Neural-network predictions for real and hypothetical materials (not first-principles results)

We ran ML-r2SCAN+rVV10 with HSE06 band edges on GeTe(11$\bar{2}$0) (R3m) grown on ZrO$_{2}$(111) (Fm$\bar{3}$m) and found that its valence offset (film less substrate) is 3.7 eV.
When ordered Rb0.25Li0.75ScS2 (No. 5) is calculated with ML-DFT-r2SCAN, the bulk modulus is 53 GPa.
When Ba$_{2}$NI (R$\bar{3}$m, rhombohedral) is calculated with ML-QSGW, the predicted band gap is 2.9 eV.
When a Sb dopant on an O site in Pb$_{2}$Ti$_{3}$O$_{8}$ (C2/m, monoclinic) (in the growth limit that most favours this defect) is calculated with ML-r2SCAN+rVV10 with HSE06 band edges (remark: further charges may be stable), the formation energy with Fermi level in mid gap is 2.9 eV.
When LiPt$_{2}$Ge (Cmcm, orthorhombic) is calculated with ML-DFT-r2SCAN, the bulk modulus is 140 GPa.
We ran ML-DFT-HSE06 on GdTlV$_{4}$CoSnO$_{15}$ (P2$_{1}$/c, monoclinic) and found that its electronic permittivity is 3.9.
We ran ML-r2SCAN+rVV10 with HSE06 band edges on Zn(0001) on a ZnF$_{2}$(100) substrate and found that its electron barrier is 0.4 eV.
We ran ML-r2SCAN with HSE06 band edges on a Mg dopant on an In site in CaInF$_{5}$ (C2/c, monoclinic) (in the growth limit that most favours this defect) (remark: further charges may be stable) and found that its formation energy with Fermi level in mid gap is 0.0 eV.